Estimated by a model fitted to DFT

Formula	Theory	Remark	Result
RbCaF3 (100) (Pm-3m) on a Ba2PbO4 (112) (I4/mmm) substrate	estimated r2SCAN+rVV10	-	work of interfacial separation 0.76 J/m^2
YSi2 (001) (I4_1/amd) on a SnO2 (100) (P4_2/mnm) substrate	estimated r2SCAN+rVV10	this method failed a lab check: work of separation	work of interfacial separation 1.93 J/m^2
F-43m InP(100) on Pm-3m KTaO3(110)	estimated r2SCAN+rVV10	-	work of interfacial separation 0.92 J/m^2
Sb (0001) coating on YVO4 (110) (zircon structure)	estimated r2SCAN+rVV10	this method failed a lab check: a work of adhesion's change between two substrates	work of separation (WoS) 0.28 J/m^2
NaScO2 (0001) (R-3m) on a CaHBr (001) (P4/nmm) substrate	estimated r2SCAN+rVV10	-	work of interfacial separation 0.24 J/m^2
Ni3Si (110) (Pm-3m) on a TiSi2 (021) (Cmcm) substrate	estimated r2SCAN+rVV10	-	work of interfacial separation 4.42 J/m^2
Immm V3B4(110) on Fm-3m Al(110)	estimated r2SCAN+rVV10	-	work of interfacial separation 3.05 J/m^2
Fm-3m ScB12(111) on P63/mmc Ti(0001)	estimated r2SCAN+rVV10	-	work of interfacial separation 8.68 J/m^2
K2Te (111) (Fm-3m) on a Ba2MgWO6 (111) (Fm-3m) substrate	estimated r2SCAN+rVV10	-	work of interfacial separation 0.89 J/m^2
CaCN2 (01-12) (R-3m) on a GeSb2Te4 (0001) (R-3m) substrate	estimated r2SCAN+rVV10	-	work of interfacial separation 0.32 J/m^2
Fe2B (101) (I4/mcm) on a ZnO (10-10) (P6_3mc) substrate	estimated r2SCAN+rVV10	this method failed a lab check: work of separation	work of interfacial separation 1.67 J/m^2
PtIn2 (111) (Fm-3m) on a Ti3Al (10-10) (P6_3/mmc) substrate	estimated r2SCAN+rVV10	-	work of interfacial separation 2.6 J/m^2
Al(001) on LaGaO3(100) (orthorhombic perovskite structure)	estimated r2SCAN+rVV10	this method failed a lab check: a work of adhesion's change between two substrates	work of separation (WoS) 1.57 J/m^2
Ga4GeO8 (001) (C2/m) on a RbCaF3 (110) (Pm-3m) substrate	estimated r2SCAN+rVV10	-	work of interfacial separation 1.4 J/m^2
TiAl (001) (P4/mmm) on a Ti2GaN (10-10) (P6_3/mmc) substrate	estimated r2SCAN+rVV10	-	work of interfacial separation 2.73 J/m^2
CdP2 (110) (Pna2_1) on a CuGaS2 (110) (I-42d) substrate	estimated r2SCAN+rVV10	-	work of interfacial separation 0.69 J/m^2
Cu15Si4 (110) (I-43d) on an YbPd (110) (Pm-3m) substrate	estimated r2SCAN+rVV10	-	work of interfacial separation 2.86 J/m^2
Co (100) (Fm-3m) on a Cu2CdSnTe4 (001) (I-42m) substrate	estimated r2SCAN+rVV10	this method failed a lab check: work of separation	work of interfacial separation 1.95 J/m^2
WSi2 (110) (I4/mmm) on a Pd (110) (Fm-3m) substrate	estimated r2SCAN+rVV10	-	work of interfacial separation 4.36 J/m^2
Be (0001) coating on N-ended Ta2N (0001) (ε-Fe2N structure)	estimated r2SCAN+rVV10	this method has passed no lab check, and failed one on pairs that react	work of separation (WoS) 2.76 J/m^2
Mo (110) coating on NaTaO3 (010) (orthorhombic perovskite structure)	estimated r2SCAN+rVV10	this method failed a lab check: a work of adhesion's change between two substrates	work of separation (WoS) 0.91 J/m^2
V (110) (Im-3m) on a TaGe2 (10-11) (P6_222) substrate	estimated r2SCAN+rVV10	-	work of interfacial separation 3.94 J/m^2
Ta2C (10-10) (P-3m1) on a Ti (10-10) (P6_3/mmc) substrate	estimated r2SCAN+rVV10	-	work of interfacial separation 6.65 J/m^2
Nb4AlC3 (0001) (P6_3/mmc) on a BaPbO3 (110) (Imma) substrate	estimated r2SCAN+rVV10	this method failed a lab check: work of separation	work of interfacial separation 4.21 J/m^2
Cr3Si (100) (Pm-3n) on a PdAs2 (100) (Pa-3) substrate	estimated r2SCAN+rVV10	-	work of interfacial separation 3.29 J/m^2
CsGeI3 (11-20) (R3m) on a CuPN2 (110) (I-42d) substrate	estimated r2SCAN+rVV10	-	work of interfacial separation 0.41 J/m^2
Ba5Nb4O15 (0001) (P-3m1) on a NaNO3 (10-11) (R-3c) substrate	estimated r2SCAN+rVV10	-	work of interfacial separation 0.58 J/m^2
Mg (10-10) (P6_3/mmc) on a Ru5Si3 (110) (Pbam) substrate	estimated r2SCAN+rVV10	-	work of interfacial separation 3.04 J/m^2
Pm-3n Cr3Si(100) on I41/amd YSi2(001)	estimated r2SCAN+rVV10	-	work of interfacial separation 3.44 J/m^2
CdSnP2 (101) (I-42d) on a CuInSe2 (101) (I-42d) substrate	estimated r2SCAN+rVV10	-	work of interfacial separation 0.87 J/m^2
LaGa2 (0001) (P6/mmm) on a CdS (0001)A (P6_3mc) substrate	estimated r2SCAN+rVV10	this method failed a lab check: work of separation	work of interfacial separation 2.22 J/m^2
NbPd3 (112) (I4/mmm) on a CuAu3 (100) (Pm-3m) substrate	estimated r2SCAN+rVV10	-	work of interfacial separation 3.38 J/m^2